Predictions of a model fitted to DFT for possibly hypothetical materials (not simulated directly):

Er2Ti3Se4 (P41212) / ML-r2SCAN / width of the hyperbolic region 0.00 eV
CaCu5Ga2 (Immm, No. 71) / ML-r2SCAN / width of the hyperbolic region 0.00 eV
YGaAs (Cmcm, No. 63) / ML-r2SCAN / width of the hyperbolic region 0.31 eV
Nb2NBi2 (R-3m, No. 166) / ML-r²SCAN+rVV10 / width of the hyperbolic region 0.19 eV
Sc3Au3Ge2 (Cmcm, No. 63) / ML-r2SCAN / width of the hyperbolic region 0.00 eV
Sc6Si2Te3Se (C2/m, No. 12) / ML-r²SCAN+rVV10 / width of the hyperbolic region 0.10 eV
Hf3MgTi2Zn2Cu4 (P321, No. 150) / ML-r2SCAN / width of the hyperbolic region 0.00 eV
ScCo2SiP (I4mm) / ML-r2SCAN / width of the hyperbolic region 0.00 eV
HfTaSi2 (P4/mmm) / ML-r2SCAN / width of the hyperbolic region 0.00 eV
BaRu4Ge6 (I-42m, No. 121) / ML-r2SCAN / width of the hyperbolic region 0.00 eV
Co3Zn2Ge (P-3m1, No. 164) / ML-r2SCAN / width of the hyperbolic region 0.00 eV
Li2CoGa8 (C2/m, No. 12) / ML-r2SCAN / width of the hyperbolic region 0.00 eV
Ba2Pd7Ga2 (C2/m) / ML-r2SCAN / width of the hyperbolic region 0.00 eV
Y3Pd2Ge7 (Cmmm, No. 65) / ML-r2SCAN / width of the hyperbolic region 0.00 eV
Ca2Co4CuIr3Pd (P3m1) / ML-r2SCAN / width of the hyperbolic region 0.00 eV
NaCa8Sc2In10Hg3 (Pm, No. 6) / ML-r2SCAN / width of the hyperbolic region 0.00 eV